# Approximate values from a learned model for possibly hypothetical materials (not calculations)

| compound | space group | case | method | remark | donor level (+1/0) above E$_{v}$ [eV] |
|---|---|---|---|---|---|
| CsNaTe | P4/nmm | Ba on Cs's site | ML-HSE06 | further charges may be stable | 2.88 |
| In$_{2}$Ca$_{3}$P$_{4}$ | C2/c | P monovacancy (V$_{P}$) | ML-r2SCAN with HSE06 band edges | further charges may be stable | 0.79 |
| Al$_{3}$GaN$_{4}$ | Cm | Si replacing Ga (Si$_{Ga}$) | ML-r2SCAN with HSE06 band edges | further charges may be stable | 4.88 |
| MgSrO$_{2}$ | I4$_{1}$/amd | Pr replacing Mg (Pr$_{Mg}$) | ML-r2SCAN with HSE06 band edges | further charges may be stable; 4f levels left out | 4.63 |
| TiLa$_{2}$Te$_{4}$Se | Pnma | Te antisite on the La site (Te$_{La}$) | ML-r2SCAN with HSE06 band edges | further charges may be stable | 0.32 |
| CdHgTe$_{2}$ | P$\bar{4}$m2 | Te antisite on the Cd site (Te$_{Cd}$) | ML-r2SCAN+rVV10 with HSE06 band edges | further charges may be stable | 0.28 |
| Ag2BeSnS4 | I-4 | Sc on Be's site | ML-HSE06 | further charges may be stable | 2.00 |
| LuLiTe$_{2}$ | I$\bar{4}$2d | Li monovacancy (V$_{Li}$) | ML-HSE06 | further charges may be stable | 0.19 |
| Cd$_{2}$NF | I4$_{1}$/amd | C replacing N (C$_{N}$) | ML-r2SCAN with HSE06 band edges | further charges may be stable | 0.63 |
| Ga2Te5 | I4/m | Br on Te's site | ML-r2SCAN+rVV10 with HSE06 band edges | further charges may be stable | 1.33 |
| BaTl$_{2}$P$_{4}$O$_{12}$ | I$\bar{4}$ | native O interstitial (O$_{i}$) | ML-HSE06 | further charges may be stable | 1.08 |
| NbBaSbO$_{6}$ | P$\bar{3}$1c | Mo replacing Nb (Mo$_{Nb}$) | ML-r2SCAN with HSE06 band edges | further charges may be stable | 2.89 |